The numbers that follow are not calculations or measurements: all are machine-learned estimates of what the specified method would give. Some random noise has been added.

Estimated capture energy (drop in energy on adding one neutral interstitial to the neutral cluster) for a complex of one vacancy and two As on adjoining lattice sites in Ge with one gold atom in an interstitial position attached (ML-HSE): 4.01 eV.
[ML-HSE] The binding energy (neutral pair from neutral constituents, energy cost of separating the pair) for interstitial Cu next to interstitial F in zinc-blende SiGe (F-43m, an ordered alloy) is about 0.9 eV.
Within ML-HSE, the binding energy of the complex (positive means attraction) for neutral defects for the Ga_{Ge}–Cl_{Ge} center in diamond-cubic Ge (Fd-3m) comes to 1.3 eV.
In the ML-HSE description of a substitutional Bi dopant next to a substitutional Ru dopant in diamond cubic silicon, the binding energy of the complex for neutral pair from neutral constituents (energy released on pairing) is 1.3 eV.
Q: What is the ML-HSE sequential binding energy (energy with which the preformed neutral cluster holds one further neutral interstitial) for one tungsten atom in an interstitial position held at the C3V complex in diamond cubic Si? A: about 3.68 eV.
Using ML-HSE, we find that the binding energy of the complex (energy cost of separating the pair) for neutral pair from neutral constituents for Hf on Ge's site next to interstitial Nb in diamond-cubic Ge (Fd-3m) is about 1.4 eV.
Using ML-HSE, we find that the total binding energy (fully separated minus clustered, neutral charge states throughout) for the dopant-decorated vacancy CBi3V in diamond-cubic Ge (Fd-3m) is 4.93 eV.
For a system consisting of interstitial Co next to interstitial Pd in zinc-blende SiGe (F-43m, an ordered alloy), the ML-HSE binding energy (positive if they attract) (between neutral defects) is 1.25 eV.
We consider a silver–scandium defect pair (Ag_i–Sc_i) in zinc-blende Si0.5Ge0.5 (ordered mixed crystal), for which the ML-HSE binding energy E_b for neutral defects (energy cost of separating the pair) is 1.0 eV.
When the complex formed when an extra sulfur atom between lattice sites joins the Te4V complex in diamond cubic silicon is treated with ML-HSE, the interstitial detachment energy (cost of moving the added interstitial far from the cluster, all species neutral) is 0.85 eV.
For a defect pair of interstitial boron and nickel on the silicon site in zincblende SiGe (F-43m, cubic, chemically ordered alloy), ML-HSE gives the binding energy (positive if they attract) (between neutral defects) as 3.07 eV.
The ML-HSE data give the Eb (neutral pair from neutral constituents, energy released on pairing) for substitutional nickel next to interstitial lithium in Ge as 1.8 eV.
